SbFeO3 (Pcca) | ML-HSE | estimated band-gap energy: 2.72 eV
As5 B6 K1 (C2/m, monoclinic) | ML-HSE | estimated band-gap energy: 2.03 eV
Ba<sub>5</sub>Mn<sub>3</sub>O<sub>12</sub>Cl apatite | ML-HSE | estimated band-gap energy: 3.60 eV
Be3 Rb1 Se4 Tl1 (R3, rhombohedral) | ML-HSE | estimated band-gap energy: 2.94 eV
F6 Ge1 K1 Tl1 (P312, trigonal) | ML-HSE | estimated band-gap energy: 6.14 eV
SbO(SO4) (P-1) | ML-HSE | estimated band-gap energy: 2.83 eV
Cl6 Cs2 Hg1 Pt1 (I4/mmm, tetragonal) | ML-HSE | estimated band-gap energy: 2.14 eV
Co3 S4 Tl2 (Fmmm, orthorhombic) | ML-HSE | estimated band-gap energy: 1.40 eV
Al1 O3 Ta1 (P-1, triclinic) | ML-HSE | estimated band-gap energy: 0.97 eV
K1 P11 Rb2 (P2<sub>1</sub>, monoclinic) | ML-HSE | estimated band-gap energy: 2.62 eV
S2 Te1 V1 (P6<sub>3</sub>/mmc, hexagonal) | ML-HSE | estimated band-gap energy: 0.00 eV
As1 Cu1 Mo3 P6 Zr2 (Imm2, orthorhombic) | ML-HSE | estimated band-gap energy: 0.00 eV